ML estimates for real and hypothetical materials (not simulated directly).

compound	space group	system	functional	remark	result
Fe	Im$\bar{3}$m	dilute limit of Ir doping	ML-r²SCAN	-	heat of solution with respect to the pure elemental solute -0.12 eV
Ta$_{0.74}$Ir$_{0.13}$Si$_{0.13}$ glass	-	-	ML-r²SCAN	a learned potential made the glass	density 15.57 g/cm^3
Os(0001)–Si$_{2}$N$_{2}$O(010) interface	-	-	ML-r2SCAN+rVV10 with HSE06 band edges	-	Φ$_{Bn}$ 4.31 eV
NdTiSi	I4/mmm	neutral Nd vacancy, Nd-rich	ML-r²SCAN	-	energy of formation 3.65 eV
La2Zr4Ti2N9	I4mm	-	ML-r²SCAN	-	enthalpy of formation -1.78 eV/atom
Pd$_{3}$B(010)/SrO(100) stack, fit 2	-	-	ML-r2SCAN+rVV10 with HSE06 band edges	this method failed a lab check	Φ$_{Bn}$ 2.33 eV
C$_{18}$H$_{12}$F$_{4}$	P$\bar{4}$2$_{1}$m	-	ML-r2SCAN+rVV10	without LO-TO splitting	highest phonon wavenumber at q = 0 (without LO–TO splitting) 3234 cm-1
Al$_{3}$InAs$_{4}$	P$\bar{4}$3m	(110) slab	ML-RPBE	-	adsorption energy of H$_{2}$O calculated with the RPBE functional -0.92 eV
film of Lu$_{3}$Si$_{5}$ on H-terminated diamond(111)	-	-	ML-r2SCAN with HSE06 band edges	this method failed a lab check	Φ$_{Bn}$ 4.56 eV
amorphous SiO$_{2}$–HfO$_{2}$ dielectric stack whose Ac–Zr–O interlayer contains 10.9×10¹⁴ cations per square centimetre (50% Ac and 50% Zr)	-	-	ML-r²SCAN	a learned potential made the glass; this method failed a lab check; the HfO2 is largely crystalline	shift in threshold voltage -0.408 V
WCo$_{4}$Ca$_{5}$	P4/mmm	-	ML-r²SCAN	-	plasma frequency ω$_{p}$ 2.17 eV
Zn$_{2}$MnCr	Pm	(12$\bar{1}$) slab	ML-r²SCAN	-	E$_{surf}$ 1.43 J/m²